Rough figures, taken from calculations and perturbed at random.

With the approximate HSE06 functional, the metastable donor ionization energy (0/1+) for the barium–lithium complex (Ba_Hf–Li_i) in monoclinic hafnium oxide (remark: the host may rearrange around Ba_Hf–Li_i(+1)) works out to 4.81 eV.
Evaluating the segregation energy E_seg from the bulk for B_Ge (plane 1, site 2, 3 Ti + 1 Si coordination) in a-Ti0.62(Si,Ge)0.38/Si0.5Ge0.5 interface sample 3 with approximate r2SCAN (VASP, relaxed) gives about 0.1 eV.
Approximate HSE06 with spin–orbit coupling | the In0.875Al0.125As0.25P0.75–In0.5625Al0.375Ga0.0625As0.625P0.375 heterointerface on InP(001) | Ec(In0.5625Al0.375Ga0.0625As0.625P0.375) - Ec(In0.875Al0.125As0.25P0.75) | 0.21 eV
As for the carbon–vacancy complex (C_O–V_O) in monoclinic ordered Hf0.5Zr0.5O2 (Pc, #7, ordered mixed crystal), the metastable E_CBM - E(2−/1−) with approximate HSE06 comes out at about 1.3 eV.
Property: Ev(CdS0.3125Se0.5625Te0.125) - Ev(ZnTe); system: the CdS0.3125Se0.5625Te0.125–ZnTe heterointerface on ZnTe(110); approximate HSE06 with spin–orbit coupling value: about -0.57 eV.
For Se_P at the In0.5Al0.5P/In0.5Ga0.5P(001) interface (1.55×10¹⁴ atoms/cm²), the segregation energy E_seg from the In0.5Al0.5P interior at the approximate r2SCAN level of theory is -0.04 eV.
For Fe migration by the interstitial mechanism in GeO2 (P3121, α-quartz, charge +2, unpaired electrons: 4), the upper limit of the migration energy for three-dimensional diffusion at the approximate r2SCAN level of theory is about 1.4 eV.
Checked the approximate HSE06 binding energy Eb for neutral defects (energy released on pairing) for Ge on Y's site next to interstitial H in cubic Y2O3 (Ia-3) and got about 3.89 eV.
Using approximate HSE06, we find that the binding energy Eb for neutral defects (energy released on pairing) for the hafnium–tin complex (Hf_Si–Sn_Si) in quartz (silica) (P3221, #154) is about -0.42 eV.
The approximate HSE06 value of the E(0/1+) - E_VBM for the germanium–zinc complex (Ge_Si–Zn_Si) in c-silicon is about 0.14 eV.
Result for an interstitial H atom at the Si0.75Ge0.25-on-Si(001) interface (1.69×10¹⁴ atoms/cm²) (remark: the alloy is an ordered stand-in), approximate HSE06 level, segregation energy E_seg from the Si0.75Ge0.25 interior: about 0.0 eV.
Going by approximate r2SCAN+rVV10 with HSE06 band edges, the Ev(ZnAl2Se4) - Ev(Ba3As2O8) for I-4 ZnAl2Se4(100) on R-3m Ba3As2O8(01-15) should be about 1.2 eV.
In approximate HSE06, the binding energy Eb for neutral defects (energy released on pairing) associated with the nitrogen–selenium complex (N_Si–Se_Si) in diamond cubic silicon (Fd-3m, #227) is about 2.53 eV.
The short answer is that the approximate HSE06 metastable E_CBM - E(2−/1−) for the carbon–carbon complex (C_Al–C_O) in corundum (alumina) (remark: a level of C_Al–C_O may be missing) is 1.35 eV.
Approximate HSE06 predicts the E(2−/0) - E_VBM for the nitrogen–hydrogen complex (N_O–H_i) in periclase (magnesium oxide) to be about 6.33 eV.
At the approximate r2SCAN with HSE06 band edges level, the barrier height ΦBp for the ScSi/GaSb(110) contact (remark: this method failed a lab check: a barrier's change between two contacts on one III–V crystal; this method failed a lab check: a barrier's change between two nitrides or other such compounds on Si or Ge) is 0.19 eV.
